Properties predicted by machine learning for real and hypothetical materials (not simulated directly):

ML-r2SCAN+rVV10 run on LiTl(110) (Pm-3m) on top of TiRu(111) (Pm-3m) (remark: this method failed a lab check) finished: work of separation = 2.7 J/m²